Surrogate-model predictions for possibly hypothetical materials (not first-principles results)

BaZnTi2O6 (#15), (010) surface plane, from the bulk band edges by ML-r2SCAN → E_vac − E_VBM 6.1 eV